AgIn2AsS2 [I-4m2, No. 119], neutral Ag vacancy (VAg), Ag-rich conditions by ML-r2SCAN+rVV10 -> formation energy E_f 0.79 eV
MnCr2Te4 [C2/m], neutral Mn vacancy, Mn-rich by ML-DFT-r2SCAN -> formation energy E_f 0.98 eV
BiGa7Se20 [Cm], neutral Se vacancy, Se-rich by ML-DFT-r2SCAN -> formation energy E_f 0.73 eV
SrSc2TiS6 [Cmcm, No. 63], neutral S vacancy (VS), S-rich conditions by ML-DFT-r2SCAN -> formation energy E_f 2.97 eV
SrMn13O18 [P1], neutral O vacancy, O-rich by ML-r2SCAN+U -> formation energy E_f 3.37 eV
SrAg2Sn [Fm-3m], neutral Ag vacancy, Ag-rich by ML-DFT-r2SCAN -> formation energy E_f -0.07 eV
Cs2Ag2HfSe4 [C222], neutral Ag vacancy, Ag-rich by ML-r2SCAN+rVV10 -> formation energy E_f 1.17 eV
InGa7N8 [F-43m, No. 216], neutral Ga vacancy (VGa), Ga-rich conditions by ML-r2SCAN+rVV10 -> formation energy E_f 7.21 eV
Hf3GaC2 [P63/mmc, No. 194], neutral C vacancy (VC), C-rich conditions by ML-DFT-r2SCAN -> formation energy E_f 3.34 eV
CaCoRuB2 [I-4m2, No. 119], neutral Ru vacancy (VRu), Ru-rich conditions by ML-DFT-r2SCAN -> formation energy E_f 2.88 eV
CaNi2Bi [P63/mmc, No. 194], neutral Ca vacancy (VCa), Ca-rich conditions by ML-DFT-r2SCAN -> formation energy E_f 2.70 eV
Ca3TiNb3N8 [P4/nmm, No. 129], neutral Ti vacancy (VTi), Ti-rich conditions by ML-DFT-r2SCAN -> formation energy E_f 5.84 eV
Cd2GeSiAs4 [I-4, No. 82], neutral Cd vacancy (VCd), Cd-rich conditions by ML-r2SCAN+rVV10 -> formation energy E_f 2.19 eV
Mg2Zr3O8 [C2/m, No. 12], neutral O vacancy (VO), O-rich conditions by ML-DFT-r2SCAN -> formation energy E_f 6.71 eV
Ti2Si [I4/mcm, No. 140], neutral Ti vacancy (VTi), Ti-rich conditions by ML-DFT-r2SCAN -> formation energy E_f 3.76 eV
HgIn2S3 [R3m, No. 160], neutral S vacancy (VS), S-rich conditions by ML-r2SCAN+rVV10 -> formation energy E_f 1.65 eV
LaMg2 [Cmcm, No. 63], neutral La vacancy (VLa), La-rich conditions by ML-DFT-r2SCAN -> formation energy E_f 1.96 eV
LaNiInRuO6 [P21, No. 4], neutral O vacancy (VO), O-rich conditions by ML-r2SCAN+U -> formation energy E_f 3.88 eV
F3C [P63/mcm, No. 193], neutral C vacancy (VC), C-rich conditions by ML-r2SCAN+rVV10 -> formation energy E_f 5.81 eV
La28Mg23Al3In7 [R-3m, No. 166], neutral La vacancy (VLa), La-rich conditions by ML-DFT-r2SCAN -> formation energy E_f 1.24 eV
Rb4CrSe4 [P42/nmc, No. 137], neutral Se vacancy (VSe), Se-rich conditions by ML-r2SCAN+rVV10 -> formation energy E_f 2.64 eV
Li2MnVO10 [Pnma, No. 62], neutral Li vacancy (Vac_Li), Li-rich conditions by ML-r2SCAN+U -> formation energy E_f 4.73 eV
Th6TiV4Si7 [I4/mcm, No. 140], neutral Si vacancy (Vac_Si), Si-rich conditions by ML-DFT-r2SCAN -> formation energy E_f 3.21 eV
Ag2BeGeSe4 [I-4, No. 82], neutral Se vacancy (VSe), Se-rich conditions by ML-DFT-r2SCAN -> formation energy E_f 1.91 eV